Estimates for ideal, clean interfaces

SrCl$_2$ (110) with a SiO$_2$ (100) (P4$_1$2$_1$2) overlayer | ML-estimated r²SCAN+rVV10 | ideal work of separation (W$_{sep}$): 1.8 J/m²
CuAlS$_2$ (110) with a LaNi$_2$ (110) overlayer | ML-estimated r²SCAN+rVV10 (remark: this method failed a lab check: work of separation) | ideal work of separation (W$_{sep}$): 2.2 J/m²
Cr(110) on Na2O(110) (antifluorite structure) | ML-estimated r²SCAN+rVV10 (remark: this method failed a lab check: a work of adhesion's change between two substrates) | separation work: 1.5 J/m²
CdP$_2$ (100) with a CoSi$_2$ (110) overlayer | ML-estimated r²SCAN+rVV10 (remark: this method failed a lab check: work of separation) | ideal work of separation (W$_{sep}$): 1.4 J/m²
R3c BiFeO3(11-20) on Pm-3m CsCl(110) | ML-estimated r²SCAN+rVV10 | ideal work of separation (W$_{sep}$): 0.6 J/m²
Sr (111) deposited on orthorhombic perovskite-structured LaInO$_3$ (001) | ML-estimated r²SCAN+rVV10 (remark: this method failed a lab check: a work of adhesion's change between two substrates) | separation work: 2.3 J/m²
CuGaS$_2$ (110) with an YSb (100) overlayer | ML-estimated r²SCAN+rVV10 (remark: this method failed a lab check: work of separation) | ideal work of separation (W$_{sep}$): 0.7 J/m²
Pt$_2$Si (112) with an Ir (111) overlayer | ML-estimated r²SCAN+rVV10 | ideal work of separation (W$_{sep}$): 3.8 J/m²